Output of a DFT surrogate (not calculations)

rhombohedral Tb2Ir2Ni15 (R-3m); ML-r²SCAN (remark: 4f moments left out); energy by which FM order is favored over the best competing order 20 meV per magnetic atom